# Machine-learning estimates for real and hypothetical materials (not calculations)

ML-r2SCAN+rVV10 run on NbTe2Br2 bilayer (remark: this method failed a lab check) finished: work of separation = 0.239 J/m²
ML-r2SCAN+rVV10 run on bilayer ZnIn2Te4 (space group 160) (remark: this method failed a lab check) finished: work of separation = 0.282 J/m²
ML-r2SCAN+rVV10 run on bilayer HfO(OH)2 (remark: this method failed a lab check) finished: work of separation = 0.798 J/m²
ML-r2SCAN+rVV10 run on SmOBr bilayer (remark: this method failed a lab check) finished: work of separation = 0.279 J/m²
ML-r2SCAN+rVV10 run on Nb3I8 bilayer (remark: this method failed a lab check) finished: work of separation = 0.246 J/m²
ML-r2SCAN+rVV10 run on CuAlSb2Se6 bilayer (remark: this method failed a lab check) finished: work of separation = 0.317 J/m²
ML-r2SCAN+rVV10 run on ZrTe5 bilayer (remark: this method failed a lab check) finished: work of separation = 0.270 J/m²
ML-r2SCAN+rVV10 run on TaCoS3 bilayer (remark: this method failed a lab check) finished: work of separation = 0.331 J/m²
ML-r2SCAN+rVV10 run on (ClO)2TeO4 bilayer (remark: this method failed a lab check) finished: work of separation = 0.252 J/m²
ML-r2SCAN+rVV10 run on Ag2TeO3 bilayer (remark: this method failed a lab check) finished: work of separation = 0.512 J/m²
ML-r2SCAN+rVV10 run on LiPH2O2 bilayer (remark: this method failed a lab check) finished: work of separation = 0.153 J/m²
ML-r2SCAN+rVV10 run on bilayer PdAsTe (remark: this method failed a lab check) finished: work of separation = 0.534 J/m²